Within ML-r2SCAN+rVV10 with HSE06 band edges, sodium bromide (110) (Fm-3m)/germanium selenide (100) (Pnma) is found to have a VBM of NaBr relative to GeSe of -2.09 eV.

The (100) surface plane of silicon diarsenide (Pnma, No. 62) (from the bulk band edges) was studied in ML-HSE06, where its ionisation energy equals 5.32 eV.

Iridium incorporated on the oxygen sublattice (Ir_O) in Ba6SnNb4O18 (R-3m, No. 166) was studied in ML-r2SCAN with HSE06 band edges (remark: further charges may be stable), where its (0/-) defect level above the top of the valence band equals 2.84 eV.

melt-quenched amorphous Si31Te54Se15 was studied in ML-r2SCAN+rVV10 (remark: a learned potential made the glass), where its density ρ equals 4.20 g/cm³.

Within ML-r2SCAN+rVV10, melt-quenched amorphous As34Sb4Se18S44 (remark: a learned potential made the glass) is found to have an energy of formation from the elements of -0.05 eV per atom.

Hf2Zr5MoC6N2 (Pnma, No. 62) was studied in ML-PBEsol+SOC, where its ρ(300 K) equals 38.1 μΩ-cm.

Within ML-r2SCAN+rVV10, quasi-harmonic to first order, K2LiCd12GaAs5P9 (Ibam, No. 72) is found to have a r2SCAN-calculated average linear thermal expansivity at room temperature of 12.5 ×10⁻⁶ K⁻¹.

Within ML-r2SCAN, melt-quenched amorphous (SiO2)0.625(SrO)0.239(Ta2O5)0.119(Sc2O3)0.017 (remark: a learned potential made the glass) is found to have a form. energy of -3.05 eV per atom.

Within ML-r2SCAN, Ca4Ag2Sn5As5 (I-42m, No. 121) is found to have a compression modulus of 50.3 GPa.

Within ML-r2SCAN with hybrid band edges, amorphous B1O0.91N0.39 on monolayer MoTe2 (remark: a learned potential made the glass; this method failed a lab check) is found to have a conduction band offset (B1O0.91N0.39 minus MoTe2) of 2.69 eV.

Within ML-r2SCAN+rVV10, monolayer ZrNCl on Tl(10-10) is found to have an unrelaxed W_sep of 0.32 J/m².

Within ML-r2SCAN+rVV10 with HSE06 band edges, cesium fluoride (100) (Fm-3m)/barium zincate (01-12) (P3121) is found to have a VBM of CsF relative to BaZnO2 of -2.60 eV.

Y2In3N5 (Cmc21) was studied in ML-r2SCAN, where its compression modulus equals 136 GPa.

Within ML-HSE06+SOC, the interface of InAs0.375P0.3125Sb0.3125 with AlGaSb (Al fraction 0.0625) (substrate: GaSb(001)) (remark: this method failed a lab check) is found to have a VBM of InAs0.375P0.3125Sb0.3125 relative to Al0.0625Ga0.9375Sb of -0.31 eV.

yttrium oxyfluoride (0001) (R-3m)/titanium dioxide (100) (P42/mnm) was studied in ML-r2SCAN+rVV10 with HSE06 band edges, where its VBM of YOF relative to TiO2 equals -0.09 eV.

Within ML-r2SCAN with hybrid band edges, the 4H-SiC–amorphous Dy2Mg2O5 interface (remark: a learned potential made the glass; this method failed a lab check; 4f levels left out) is found to have a conduction band offset (Dy2Mg2O5 minus 4H-SiC) of -0.10 eV.

LaGaO3/Ba0.5Sr0.5Zr0.25Sn0.75O3 on PrScO3(001) was studied in an ML model of a dielectric-dependent hybrid+SOC (remark: this method failed a lab check), where its VBM of LaGaO3 relative to Ba0.5Sr0.5Zr0.25Sn0.75O3 equals 0.61 eV.

amorphous SiO2/HfO2 with an oxide layer of 50% La and 50% Yb was studied in ML-r2SCAN (remark: a learned potential made the glass; this method failed a lab check; the HfO2 is largely crystalline), where its change in threshold voltage equals -0.468 V.

BaCo3O4 (Cmmm) was studied in ML-r2SCAN, where its static εr equals 17.2.

Within ML-r2SCAN, an YRh5/diamond(001) Schottky contact is found to have an interface energy E_int of 3.20 J/m².

an iridium(111)/disilicon dinitride oxide (110) stack was studied in ML-r2SCAN+rVV10 with HSE06 band edges, where its Schottky barrier height for electrons equals 4.56 eV.

VAsO4 (P21/m, No. 11) was studied in ML-HSE06, where its predicted band gap equals 3.21 eV.

Co2MnGa(110) (Fm-3m) on zirconium diboride (10-11) (P6/mmm) was studied in ML-r2SCAN+rVV10 (remark: this method failed a lab check), where its work of interfacial separation equals 3.89 J/m².

Within ML-r2SCAN+rVV10 with HSE06 band edges, F-43m CdS(100) on Fd-3m Si(110), fit 2 is found to have a VBM of CdS relative to Si of -1.19 eV.